Machine-learning estimates, not calculations

formula  space group  case  theory  remark  result
4H-SiC  P63mc  Ti on C's site next to interstitial Cl  ML-estimated HSE06  shallow levels aren't counted  double donor level (1+/2+) above Ev 0.61 eV
wurtzite BeO  -  interstitial zirconium diffusion, q=0  estimated r2SCAN  -  migration barrier 1.46 eV